crystal; theory; remark; formation energy [eV/atom]
a-Al-Hf-Si-O (cation ratio Al:Hf:Si = 49:28:23); ML-r2SCAN+rVV10; a learned potential made the glass; -3.3
amorphous cobalt-nitrogen (67 at.% Co and 33 at.% N); ML-r²SCAN; a learned potential made the glass; 0.2
a-Si-Y-Ti-O (cation ratio Si:Y:Ti = 54:32:14); ML-r2SCAN+rVV10; a learned potential made the glass; -3.3
a-Si-B-Zr-O (cation ratio Si:B:Zr = 65:19:16); ML-r2SCAN+rVV10; a learned potential made the glass; -3.0
a-In-Hf-Nb-O (cation ratio In:Hf:Nb = 54:36:10); ML-r2SCAN+rVV10; a learned potential made the glass; -2.7
amorphous germanium-antimony-tellurium-selenium (5 at.% Ge, 14 at.% Sb, 27 at.% Te and 54 at.% Se); ML-r2SCAN+rVV10; a learned potential made the glass; 0.0
amorphous Nb63Co37 oxide; ML-r2SCAN+rVV10; a learned potential made the glass; -2.6
amorphous arsenic-antimony-selenium (26 at.% As, 11 at.% Sb and 63 at.% Se); ML-r2SCAN+rVV10; a learned potential made the glass; -0.1
amorphous Ca40Si38Al22 oxynitride with 34% N; ML-r2SCAN+rVV10; a learned potential made the glass; -2.6
amorphous zinc-silicon-selenium (38 at.% Zn, 24 at.% Si and 38 at.% Se); ML-r2SCAN+rVV10; a learned potential made the glass; -0.4
a-La-Hf-Nb-Ti-O (cation ratio La:Hf:Nb:Ti = 36:32:19:13); ML-r2SCAN+rVV10; a learned potential made the glass; -3.6
a-Sn-Ge-In-O (cation ratio Sn:Ge:In = 46:30:24); ML-r2SCAN+rVV10; a learned potential made the glass; -1.7